{"formula": "Ga2S3", "sg": "Cmc21", "xc": "ML-r2SCAN+rVV10 shifted to the HSE06 gap", "birefringence in the long-wavelength limit": 0.101}
{"formula": "CaCdNa₂Br₆", "sg": "R3", "xc": "ML-r2SCAN+rVV10 shifted to the HSE06 gap", "birefringence in the long-wavelength limit": 0.0039}
{"formula": "Fr4BiTeS4N2", "sg": "P-1", "xc": "ML-r2SCAN+rVV10 shifted to the HSE06 gap", "birefringence in the long-wavelength limit": 0.30}
{"formula": "AsGa₂Se₄", "sg": "P4/nnc", "xc": "ML-r2SCAN shifted to the HSE06 gap+SOC", "birefringence in the long-wavelength limit": 0.37}
{"formula": "Cr(OH)Cl", "sg": "P212121", "xc": "ML-r2SCAN+U shifted to the HSE06 gap", "birefringence in the long-wavelength limit": 0.038}
{"formula": "CsLi₂PoAt₃Pb", "sg": "Pnnm", "xc": "ML-r2SCAN shifted to the HSE06 gap+SOC", "birefringence in the long-wavelength limit": 0.184}
{"formula": "SrBa₂Rb₃As₃", "sg": "Cm", "xc": "ML-r2SCAN+rVV10 shifted to the HSE06 gap", "birefringence in the long-wavelength limit": 0.083}
{"formula": "V₄PuO₁₂", "sg": "I4₁/acd", "xc": "ML-r2SCAN shifted to the HSE06 gap", "birefringence in the long-wavelength limit": 0.040}
{"formula": "Co2Nb3O10", "sg": "P21/m", "xc": "ML-r2SCAN+U shifted to the HSE06 gap", "birefringence in the long-wavelength limit": 0.41}
{"formula": "Na2LiCoH6", "sg": "P-3m1", "xc": "ML-r2SCAN shifted to the HSE06 gap", "birefringence in the long-wavelength limit": 0.044}
{"formula": "PdMgO₃", "sg": "R3c", "xc": "ML-r2SCAN shifted to the HSE06 gap", "birefringence in the long-wavelength limit": 0.055}
{"formula": "Fe₂ZnDyO₆", "sg": "Pm", "xc": "ML-r2SCAN+U shifted to the HSE06 gap", "birefringence in the long-wavelength limit": 0.69}
{"formula": "C10H12Cl4MnAs2", "sg": "P-1", "xc": "ML-r2SCAN+rVV10 shifted to the HSE06 gap", "birefringence in the long-wavelength limit": 0.134}
{"formula": "ScZnCsF₆", "sg": "P3̄1c", "xc": "ML-r2SCAN shifted to the HSE06 gap", "birefringence in the long-wavelength limit": 0.0126}
{"formula": "AgCo₃F₇", "sg": "Cmcm", "xc": "ML-r2SCAN shifted to the HSE06 gap", "birefringence in the long-wavelength limit": 0.027}
{"formula": "Ca₂BaPo₃", "sg": "P3̄m1", "xc": "ML-r2SCAN shifted to the HSE06 gap+SOC", "birefringence in the long-wavelength limit": 0.0104}
{"formula": "ZnThAsN", "sg": "R3̄m", "xc": "ML-r2SCAN+rVV10 shifted to the HSE06 gap", "birefringence in the long-wavelength limit": 0.088}
{"formula": "C₁₁H₁₃O₅", "sg": "P1̄", "xc": "ML-r2SCAN+rVV10 shifted to the HSE06 gap", "birefringence in the long-wavelength limit": 0.37}
{"formula": "Al₂YGdO₆", "sg": "Pmn2₁", "xc": "ML-r2SCAN shifted to the HSE06 gap", "birefringence in the long-wavelength limit": 0.0205}
{"formula": "UY₂Ca₃O₉", "sg": "P3̄m1", "xc": "ML-r2SCAN shifted to the HSE06 gap", "birefringence in the long-wavelength limit": 0.0182}
{"formula": "GdAsBr₆", "sg": "C2", "xc": "ML-r2SCAN+rVV10 shifted to the HSE06 gap", "birefringence in the long-wavelength limit": 0.074}
{"formula": "beta-Zr₂N₂S", "xc": "ML-r2SCAN shifted to the HSE06 gap", "birefringence in the long-wavelength limit": 0.041}
{"formula": "LiNi4O8", "sg": "C2/m", "xc": "ML-r2SCAN+U shifted to the HSE06 gap", "birefringence in the long-wavelength limit": 0.49}
{"formula": "Ca4PCl5", "sg": "Immm", "xc": "ML-r2SCAN+rVV10 shifted to the HSE06 gap", "birefringence in the long-wavelength limit": 0.053}